Rough figures, taken from calculations and perturbed at random.

Within the approximate HSE06 hybrid DFT approximation, the E_seg (relative to bulk Si0.75Ge0.25) for Na in an interfacial interstitial site of the Si-on-Si0.75Ge0.25(001) heterostructure (1.66×10¹⁴ cm⁻²) (remark: the alloy is an ordered stand-in) takes the value 0.07 eV.
Modelling Cu in an interfacial interstitial site of the Si-on-Si0.75Ge0.25(001) heterostructure (1.66×10¹⁴ cm⁻²) (remark: the alloy is an ordered stand-in) with approximate HSE06 hybrid DFT, one finds that the segregation energy relative to bulk silicon is 0.00 eV.
For H as an interstitial at the interface of In0.5Al0.5As on In0.5Ga0.5As(001) (1.44×10¹⁴ per cm²), approximate HSE06 hybrid DFT gives the E_seg (relative to bulk In0.5Ga0.5As) as about 0.01 eV.
For the E_seg (relative to bulk In0.5Al0.5As) of substitutional Fe on the Al or In site at the In0.5Al0.5As/InP(001) heterointerface (1.43×10¹⁴ cm⁻²), approximate r2SCAN meta-GGA yields about -0.2 eV.
For the In0.25Ga0.75As/GaAs(001) heterojunction with an interfacial Cu interstitial (1.56×10¹⁴ cm⁻²), the E_seg (relative to bulk In0.25Ga0.75As) at the approximate r2SCAN meta-GGA level of theory is 0.2 eV.
For the segregation energy relative to bulk silicon for zinc occupying Ge or Si lattice sites at the interface of Si0.5Ge0.5 on (110)-oriented silicon (1.19×10¹⁴ cm⁻²) (remark: the alloy is an ordered stand-in), the approximate HSE06 hybrid DFT value is about -0.5 eV.
For a system consisting of Zn in place of Al or In at the interface of In0.5Al0.5As on InP(001) (1.43×10¹⁴ per cm²), the approximate HSE06 hybrid DFT E_seg (relative to bulk In0.5Al0.5As) is -0.02 eV.
The table lists the approximate r2SCAN meta-GGA E_seg (relative to bulk In0.5Al0.5P) for Sc substituting for Al, Ga or In at the In0.5Al0.5P/In0.5Ga0.5P(001) interface (1.55×10¹⁴ cm⁻²) as about -0.05 eV.
As for N in place of As or P at the interface of In0.5Ga0.5P on GaAs(001) (1.56×10¹⁴ per cm²), the E_seg (relative to bulk GaAs) with approximate HSE06 hybrid DFT comes out at -0.25 eV.
The approximate r2SCAN meta-GGA prediction for the E_seg (relative to bulk Si0.75Ge0.25) of interstitial F at the Si0.75Ge0.25/Si(001) interface (0.84×10¹⁴ cm⁻²) (remark: the alloy is an ordered stand-in) is 0.04 eV.
